Surrogate-model predictions

At the ML-predicted r2SCAN meta-GGA level, Co_i migration in β-Ga2O3 (+2 charge state) shows a migration barrier of 0.31 eV. According to estimated r2SCAN meta-GGA, Bi migration by the vacancy mechanism in NiSi2 [Fm-3m] (fluorite-type, on Ni's site, paired with a vacancy of Ni) has a migration barrier of 3.4 eV. At the ML-predicted r2SCAN meta-GGA level, Br_i migration in θ-Al2O3 (+3 charge state) shows a migration barrier of 1.07 eV. At the surrogate r2SCAN meta-GGA level, Ba migration by the vacancy mechanism in HfO2 [P21/c] (monoclinic, on Hf's site, paired with a vacancy of Hf, charge -6) shows a migration barrier of 3.24 eV. At the ML-estimated r2SCAN meta-GGA level, Mo migration by the interstitial mechanism in WS2 [P63/mmc] (bulk 2H, charge 0) shows a migration barrier of 1.47 eV. According to estimated r2SCAN meta-GGA, diffusion of Si-site Cu via Si vacancies in orthorhombic NiSi has a migration barrier of 1.65 eV. At the ML-predicted r2SCAN meta-GGA level, diffusion of Zn-site Ge via Zn vacancies in wurtzite ZnO (-2 charge state) shows a migration barrier of 1.36 eV. According to ML-predicted r2SCAN meta-GGA, Fe_i migration in zircon-type HfSiO4 (+1 charge state) has a migration barrier of 0.45 eV. At the estimated HSE06 hybrid DFT level, diffusion of N-site Cl via N vacancies in orthorhombic Si2N2O (+3 charge state) shows a migration barrier of 4.63 eV. At the estimated r2SCAN meta-GGA level, Ru_i migration in tetragonal ZrO2 (+4 charge state) shows a migration barrier of 2.74 eV. At the ML-predicted HSE06 hybrid DFT level, Mo_i migration in zinc blende ZnS (neutral) shows a migration barrier of 1.06 eV. At the ML-r2SCAN meta-GGA level, Sb_i migration in bulk 2H-MoS2 (-1 charge state) shows a migration barrier of 0.92 eV. According to surrogate r2SCAN meta-GGA, W_i migration in rutile SnO2 (+4 charge state) has a migration barrier of 1.52 eV. At the ML-predicted HSE06 hybrid DFT level, diffusion of Ga-site W via Ga vacancies in wurtzite GaN (neutral) shows a migration barrier of 2.83 eV. According to ML-predicted r2SCAN meta-GGA, Ca migration by the interstitial mechanism in LaAlO3 [R-3c] (rhombohedral, charge +2) has a migration barrier of 1.49 eV. At the ML-estimated HSE06 hybrid DFT level, Pd_i migration in hexagonal BN (+2 charge state) shows a migration barrier of 0.45 eV. According to estimated r2SCAN meta-GGA, C_i migration in β-Si3N4 (+2 charge state) has a migration barrier of 1.02 eV. According to estimated r2SCAN meta-GGA, Au migration by the interstitial mechanism in GaSb [F-43m] (zinc-blende, charge -1) has a migration barrier of 0.64 eV. According to ML-r2SCAN meta-GGA, Pd migration by the vacancy mechanism in Ge [Fd-3m] (diamond-cubic, on Ge's site, paired with a vacancy of Ge, charge -1) has a migration barrier of 0.8 eV. At the ML-predicted r2SCAN meta-GGA level, diffusion of Si-site Ta via Si vacancies in 3C-SiC (+2 charge state) shows a migration barrier of 5.63 eV. According to surrogate HSE06 hybrid DFT, Mo_i migration in zinc blende BAs (neutral) has a migration barrier of 2.64 eV. At the estimated r2SCAN meta-GGA level, S_i migration in α-quartz GeO2 (-2 charge state) shows a migration barrier of 0.51 eV. According to ML-r2SCAN meta-GGA, diffusion of Al-site Li via Al vacancies in wurtzite AlN (-5 charge state) has a migration barrier of 2.08 eV. According to surrogate HSE06 hybrid DFT, Au_i migration in zinc blende ZnTe (+1 charge state) has a migration barrier of 0.38 eV.